Crystal & Space group & Case & Functional & Surface energy [J/m²] \\
\hline
(103) CuPSbTe surface & #113 & - & ML-r2SCAN+rVV10 & 0.45 \\
(110) Nb$_{4}$Bi$_{5}$LiO$_{18}$ surface & #44 & - & ML-DFT-r2SCAN & 0.83 \\
Li4MgCu & F-43m & (100) surface & ML-DFT-r2SCAN & 0.64 \\
CaCuZn4 & Pmma & (012) surface & ML-DFT-r2SCAN & 1.06 \\
Nb2Ni2In & P4/mbm & (110) surface & ML-DFT-r2SCAN & 2.12 \\
(001) Au$_{2}$YSi$_{2}$ surface & #129 & - & ML-DFT-r2SCAN & 1.12 \\
(110) Al$_{2}$MgAs$_{2}$Te surface & #36 & - & ML-DFT-r2SCAN & 0.54 \\
(110) CdTeO$_{2}$F$_{2}$ surface & #63 & - & ML-DFT-r2SCAN & 0.39 \\
(110) Pt$_{8}$Ga$_{2}$Zn$_{3}$Al$_{3}$ surface & #139 & - & ML-DFT-r2SCAN & 1.28 \\
Sn5VC6 & P3112 & (10-10) surface & ML-DFT-r2SCAN & 0.93 \\
(100) CoAl$_{3}$Nb$_{3}$Zr$_{4}$Ge surface & #107 & - & ML-DFT-r2SCAN & 1.97 \\
(0001) CrPtCuO$_{6}$ surface & #149 & - & ML-DFT-r2SCAN & 0.63 \\